Learned estimates of DFT results for possibly hypothetical materials:

When the (11-20) surface of CaHgO2 [P63/mcm] is calculated with ML-r²SCAN+rVV10, the surface energy is 0.7 J m-2.

When the (110) surface of Gd3Ga5O12 [Ia-3d] is calculated with ML-r²SCAN, the surface energy is 1.9 J m-2.

We ran ML-r²SCAN, quasi-harmonic to first order on Zn3BeSe4 [I-42m, No. 121] and found that its direction-averaged linear expansion coefficient αL(300 K) computed with the r2SCAN functional is 8 10⁻⁶/K.

When RhGe on β-Ga2O3(100) is calculated with ML-r²SCAN with HSE06 band edges (remark: this method failed a lab check), the electron injection barrier is 0.6 eV.

When a Ni_Ga center in Ga2SrSi2O8 [C2/c, No. 15] (in the growth that favours it most) is calculated with ML-r²SCAN with HSE06 band edges (remark: further charges may be stable), the midgap formation energy is 1.2 eV.

When the rhombohedral AgInO2(01-12)/tetragonal BiOF(001) heterojunction is calculated with ML-r²SCAN+rVV10 with HSE06 band edges, the VBM of the film relative to the substrate is 1.8 eV.

When Ti with Sb in solid solution (600 K) is calculated with ML-r²SCAN, the grain boundary segregation free energy is -0.3 eV.

We ran ML-HSE06 + spin-orbit coupling on InP/CdS0.6875Se0.3125 on InP(110) (remark: this method failed a lab check) and found that its VBM of the first layer relative to the second layer is 0.7 eV.

We ran ML-r²SCAN on Fe5Tm8C12 [C2/m, No. 12] and found that its ΔHf is -0.4 eV per atom.

We ran ML-r²SCAN on Au2CaNaSb2 [P-3m1, No. 164] and found that its bulk modulus is 47 GPa.

We ran ML-r²SCAN on MgSi4Ge4N4O11 [P321, No. 150] and found that its orientation-averaged linear expansion coefficient α(300 K) is 2 10⁻⁶/K.

When the (013) facet of InAg3Rb2 [Pmma, No. 51] is calculated with ML-r²SCAN, the surface energy is 0.4 J m-2.